ML-HSE06 gives K2SiB4S9 (space group Pnma) an estimated lowest direct bandgap of 3.8 eV.
ML-r2SCAN shifted to the HSE06 gap gives Cd5(PO4)3Cl (space group P63/m) an index of refraction at 589 nm of 1.8.
ML-HSE06 predicts that TlPdOF4 (space group C2/m) has an estimated lowest direct bandgap of 1.9 eV.
ML-r2SCAN gives La3Zr2In3 (space group C2/m) an absorption cross section per unit volume of a small sphere in water from 400 to 700 nm of 16 μm²/μm³.
ML-r2SCAN+rVV10 predicts that Sr2PdGa (space group Amm2) has an electrical resistivity times electron MFP of 20 ×10⁻¹⁶ Ω m².
ML-r2SCAN predicts that Pt2TiO6 (space group P-31m) has an estimated logarithmic volume derivative of the minimum direct bandgap of -1.8 eV.
ML-r2SCAN predicts that Y6Al26Zn3Ga4 (space group I4mm) has a lowest plasma frequency ω_p of 3.1 eV.
ML-r2SCAN gives beta-NaSn a CB1–CB2 separation of 0.0 eV.
ML-HSE06+SOC predicts that the junction between In0.125Ga0.875N and In0.1875Al0.0625Ga0.75N on GaN(10−10) has an estimated E_g(In0.125Ga0.875N) of 2.8 eV.
ML-r2SCAN gives Sc2Al (space group Cmcm) a lowest plasma frequency ω_p of 2.5 eV.
ML-r2SCAN gives GaZr3F15 (space group R-3c) a characteristic Debye temperature Θ of 519 K.
ML-r2SCAN gives Tm4CuAl12 (space group Im-3m) a real part ε_1 of the complex permittivity for 633 nm light of -2.
ML-r2SCAN gives YOs3B2 (space group P6/mmm) a reflectivity at 650 nm of 63 %.
ML-r2SCAN gives SiMn3P2 (space group F-43m) a volume scaling exponent of the magnetic moment of 1.6.
ML-r2SCAN+rVV10 gives KLi2Sb (space group Fm-3m) a F_vib including zero-point energy at 200 K of 11 meV per atom.
ML-r2SCAN predicts that a neutral Rh vacancy defect (Vac_Rh) in YRh4Pb4 (space group P42/nmc) (Rh-rich) has a net moment change of 0.0 μ_B.
ML-r2SCAN+SOC predicts that Mg7Si2O8(OH)6 (space group P63) has an E_g (r2SCAN+SOC) of 5.5 eV.
ML-r2SCAN gives PbY7Sb7 (space group P4/mmm) a total magnetic moment per atom of 0.00 μB/atom.
ML-r2SCAN+rVV10 predicts that silver(001) on potassium bromide (110) (remark: this method failed a lab check) has a wetting angle of 133 degrees.
ML-r2SCAN predicts that In2IrSe2N6 (space group P1) has a ρ of 6.3 g/cm3.
ML-r2SCAN+rVV10 and r2SCAN gives Th3U2Se15 (space group P21/m) a dimensionless Fröhlich hole–phonon coupling constant of 1.8.
ML-r2SCAN predicts that GdRh2Si2 (space group P4mm) has an electronic DOS g(E_F) of 0.44 per eV per atom.
ML-r2SCAN+rVV10 predicts that TiFe3Ag2As4 (space group R-3m) has an energy of the lowest non-ferromagnetic order relative to the ferromagnetic state of -38 meV per magnetic atom.
ML-r2SCAN+rVV10 gives lutetium oxychloride (space group P4/nmm) (at 300 K) a percentage contribution of tunneling to thermal conductivity of 4.